Values estimated by a neural network for real and hypothetical materials (not simulated directly).

With ML-r²SCAN+rVV10, we obtain for the monoclinic La$_{4}$SiPS$_{2}$ (111) surface in P2/m a surface energy of 0.8 J m-2.
Calculations on the (21$\bar{3}$0) surface of hexagonal calcium magnesium boride (Ca$_{2}$MgB$_{3}$) in P6$_{3}$/mmc with ML-r²SCAN+rVV10 yield a surface energy of 1.0 J m-2.
With ML-DFT (PBEsol), we obtain for the (001) surface of Rh2Pd3 in P4/nmm a surface energy of 1.9 J m-2.
Calculations on the (110) surface of Li2CuVO4 in Pmn21 with ML-DFT (r2SCAN) yield a surface energy of 0.5 J m-2.
Calculations on the monoclinic BaSrCaTeO$_{6}$ (13$\bar{1}$) surface in C2 with ML-DFT (r2SCAN) yield a surface energy of 1.2 J m-2.
With ML-r²SCAN+U, we obtain for the (02$\bar{3}$) surface of triclinic calcium uranium oxide (Ca$_{2}$U$_{2}$O$_{7}$) in P$\bar{1}$ a surface energy of 0.8 J m-2.
Calculations on the (110) surface of tetragonal hafnium ruthenium germanide (Hf$_{3}$RuGe$_{8}$) in P4/mmm with ML-DFT (LDA) yield a surface energy of 1.4 J m-2.
With ML-DFT (r2SCAN), we obtain for the (010) surface of monoclinic yttrium iridium oxide (Y$_{6}$Ir$_{2}$O) in P2$_{1}$/c a surface energy of 1.1 J m-2.
With ML-DFT (r2SCAN), we obtain for the (01$\bar{1}$2) surface of rhombohedral zirconium tantalum tin carbide (Zr$_{2}$TaSn$_{2}$C$_{2}$) in R$\bar{3}$m a surface energy of 1.4 J m-2.
With ML-r²SCAN+rVV10, we obtain for the monoclinic K$_{3}$BP$_{2}$ (010) surface in C2/c a surface energy of 0.3 J m-2.
Calculations on the (10-17) surface of LiCrO2 in R-3m with ML-r²SCAN+U yield a surface energy of 1.3 J m-2.
With ML-DFT (r2SCAN), we obtain for the (141) surface of orthorhombic scandium nickel oxide (Sc$_{6}$Ni$_{2}$O) in Pca2$_{1}$ a surface energy of 1.5 J m-2.
Calculations on the (100) surface of Ni9Se8 in Fm-3m with ML-DFT (r2SCAN) yield a surface energy of 0.5 J m-2.
Calculations on the tetragonal intermetallic Zn$_{2}$AlPb$_{2}$ (001) surface in P4/nmm with ML-DFT (r2SCAN) yield a surface energy of 0.3 J m-2.
With ML-DFT (r2SCAN), we obtain for the rhombohedral intermetallic K$_{3}$Hf$_{5}$Tl$_{3}$Ga$_{3}$ (12$\bar{3}$2) surface in R3 a surface energy of 0.6 J m-2.
Calculations on the monoclinic BeInLa$_{2}$SiN$_{5}$ (301) surface in P2$_{1}$ with ML-DFT (r2SCAN) yield a surface energy of 1.3 J m-2.